# Machine-learning estimates for possibly hypothetical materials

## orthorhombic Bi(VO)2(SbO4)2 (Fdd2)
ML-r²SCAN+U and HSE06 results
largest shear d: 14.7 pC/N